{"formula": "NdZn(111)/lanthanum zirconate (110) stack", "xc": "ML-r2SCAN+rVV10 with HSE06 band edges", "remark": "this method failed a lab check; 4f levels left out", "n-type SBH [eV]": 1.13}
{"formula": "Fddd TiSi2(001) on P-4m2 AlGaAs2(112) [zincblende (110)]", "xc": "ML-r2SCAN+rVV10 with HSE06 band edges", "remark": "this method failed a lab check", "n-type SBH [eV]": 0.93}
{"formula": "MgPd(110)/cubic cadmium selenide (110) stack", "xc": "ML-r2SCAN+rVV10 with HSE06 band edges", "remark": "this method failed a lab check", "n-type SBH [eV]": -0.20}
{"formula": "yttrium antimonide (100)/KDyS2(0001) stack", "xc": "ML-r2SCAN+rVV10 with HSE06 band edges", "remark": "this method failed a lab check; 4f levels left out", "n-type SBH [eV]": 2.97}
{"formula": "TmAu(110)/Ag2BaS2(10-11) stack, coincidence cell 3", "xc": "ML-r2SCAN+rVV10 with HSE06 band edges", "remark": "this method failed a lab check; 4f levels left out", "n-type SBH [eV]": -0.07}
{"formula": "cadmium(0001)/hexagonal copper(I) iodide (0001)B stack, coincidence cell 3", "xc": "ML-r2SCAN+rVV10 with HSE06 band edges", "remark": "this method failed a lab check", "n-type SBH [eV]": 1.78}
{"formula": "Fm-3m AcH2(111) on P-43m Cu3TaS4(110)", "xc": "ML-r2SCAN+rVV10 with HSE06 band edges", "remark": "this method failed a lab check", "n-type SBH [eV]": 0.56}
{"formula": "LaMg(100)/potassium hydride (100) stack", "xc": "ML-r2SCAN+rVV10 with HSE06 band edges", "remark": "this method failed a lab check", "n-type SBH [eV]": 0.70}
{"formula": "cobalt monogermanide (110)/tellurium(10-10) stack", "xc": "ML-r2SCAN+rVV10 with HSE06 band edges", "remark": "this method failed a lab check", "n-type SBH [eV]": 0.33}
{"formula": "zirconium digermanide (010)/lead(II) oxide (100) stack", "xc": "ML-r2SCAN+rVV10 with HSE06 band edges", "remark": "this method failed a lab check", "n-type SBH [eV]": 0.28}
{"formula": "Fm-3m Cu(110) on I4/mmm Bi2O2Se(103)", "xc": "ML-r2SCAN+rVV10 with HSE06 band edges", "remark": "this method failed a lab check", "n-type SBH [eV]": -0.45}
{"formula": "zirconium digermanide (021)/Sr3Ti2O7(001) stack", "xc": "ML-r2SCAN+rVV10 with HSE06 band edges", "remark": "this method failed a lab check", "n-type SBH [eV]": 0.33}
{"formula": "TiRu(100)/calcium oxide (100) stack, coincidence cell 2", "xc": "ML-r2SCAN+rVV10 with HSE06 band edges", "remark": "this method failed a lab check", "n-type SBH [eV]": 1.42}
{"formula": "P21/m ZrTe3(10-1) on C2/m Y2Si2O7(110)", "xc": "ML-r2SCAN+rVV10 with HSE06 band edges", "remark": "this method failed a lab check", "n-type SBH [eV]": 3.26}
{"formula": "Hf3Te2(001)/Sr2ZnN2(110) stack", "xc": "ML-r2SCAN+rVV10 with HSE06 band edges", "remark": "this method failed a lab check", "n-type SBH [eV]": 0.93}
{"formula": "molybdenum digermanide (001)/rhodium trifluoride (10-14) stack", "xc": "ML-r2SCAN+rVV10 with HSE06 band edges", "remark": "this method failed a lab check", "n-type SBH [eV]": 1.51}